Properties predicted by machine learning (not calculations):

Calculations on LaPtBi (F-43m) with ML-DFT-r2SCAN yield a formation energy of -1.17 eV/atom.
With ML-DFT-HSE06, we obtain for La3Ge4As8Rh3 (P21) an estimated band gap of 0.09 eV.